## yttrium molybdate (space group Pba2, #32), point defect H_i
ML-r2SCAN with HSE06 band edges results
remark: further charges may be stable
transition level above valence band (0/-1): 4.74 eV